Surrogate-model predictions

ML-predicted r2SCAN run on ZrN, Na on the N site paired with a N vacancy, rock-salt finished: hopping barrier for long-range diffusion = 3.89 eV
ML-estimated HSE06 run on beta-Ga2O3, F interstitial beside Mn substituting for Ga (remark: shallow levels aren't counted) finished: distance of the -1/-2 level below the conduction band = 0.74 eV
surrogate HSE06 run on hexagonal GeO2, Ag on Ge's site next to B on Ge's site finished: binding energy (positive if they attract) (Fermi level at mid-gap) = 0.4 eV
ML-estimated HSE06 run on 4H-SiC, In_Si-H_i complex finished: neutral complex dissociation energy = 3.17 eV
surrogate HSE06 run on zinc-blende GaSb, H interstitial next to a Na interstitial (remark: shallow levels aren't counted) finished: energy of the +2/0 transition above the valence band top = 0.1 eV
estimated HSE06 run on polar orthorhombic HfO2 (Pca21), Mg on Hf's site next to Nb on Hf's site finished: fixed-charge binding energy (q = -2) = 0.14 eV
ML-HSE06 run on bulk 2H-WS2, Hf at a site normally held by W in the first coordination shell of the Fe interstitial finished: binding energy when E_F lies at the valence band's top = 1.29 eV
surrogate r2SCAN run on AlN (P63mc), Ar migration by the interstitial mechanism, wurtzite, charge 0 finished: migration barrier = 0.98 eV
surrogate HSE06 run on monoclinic ZrO2 (P21/c), Cu on Zr's site next to Hf on Zr's site finished: binding energy with the Fermi level at the host's own trapped hole's level = 0 eV
ML-HSE06 run on diamond-cubic Ge, interstitial Li atom immediately neighbouring Zn substituting for Ge finished: complex binding energy, Zn_Ge(-2) + Li_i(+1) → Zn_Ge–Li_i(-1) = 0.71 eV
surrogate HSE06 run on cubic Y2O3, La_Y-O_i pair (remark: shallow levels aren't counted) finished: transition level below conduction band (0/-2) = 3.61 eV
ML-predicted HSE06 run on orthorhombic Si2N2O, nearest-neighbour pair of As on the O sublattice and Ga at a site normally held by Si finished: binding energy with pair and constituents neutral = 1.66 eV
surrogate HSE06 run on α-quartz SiO2, Na interstitial beside interstitial H (remark: shallow levels aren't counted) finished: energy of the +2/0 transition above the valence band top = 3.68 eV
estimated r2SCAN run on C (Fd-3m), Sb(i) in the -1 charge state, diamond-cubic finished: hopping barrier for long-range diffusion = 5.6 eV
ML-predicted HSE06 run on zircon (ZrSiO4), 1NN complex of a single Be atom replacing Si with the Ti-on-Si substitution (remark: shallow levels aren't counted) finished: -2/-3 level relative to the VBM = 5.81 eV
surrogate HSE06 run on zinc-blende ZnSe, nearest-neighbor pair of S substituting for Se and Cl substituting for Se finished: binding energy (positive if they attract) (Cl_Se(+1) + S_Se(0) → Cl_Se–S_Se(+1)) = 0.07 eV